Output of a DFT surrogate for known or invented materials (not first-principles results):

BaMg2Sb2 (0001) covered by SnS (100) was studied in ML-r2SCAN+rVV10 with HSE06 band edges, where its valence offset (film less substrate) equals -0.5 eV. Within ML-r2SCAN+rVV10 with HSE06 band edges, R-3m CdCN2(01-12) on P42/nmc ZrO2(101) is found to have a valence offset (film less substrate) of 1.8 eV. trigonal Si3N4 (10-10) covered by GaP (100) was studied in ML-r2SCAN+rVV10 with HSE06 band edges, where its valence offset (film less substrate) equals 1.4 eV. Within ML-r2SCAN+rVV10 with HSE06 band edges, Ba2HfS4 (001) covered by IrF3 (10-11) is found to have a valence offset (film less substrate) of 0.1 eV. P4/n SrBr2(110) on R-3m RbSmS2(0001) was studied in ML-r2SCAN+rVV10 with HSE06 band edges (remark: 4f levels left out), where its valence offset (film less substrate) equals -1.7 eV. ZrGeTe4 (010) covered by YTaO4 (010), fit 2 was studied in ML-r2SCAN+rVV10 with HSE06 band edges, where its valence offset (film less substrate) equals -3.6 eV. Within ML-r2SCAN+rVV10 with HSE06 band edges, In2Se3 (10-10) covered by InF3 (10-14) is found to have a valence offset (film less substrate) of -4.4 eV. CuInSe2 (101) covered by PtO2 (010) was studied in ML-r2SCAN+rVV10 with HSE06 band edges, where its valence offset (film less substrate) equals -0.6 eV.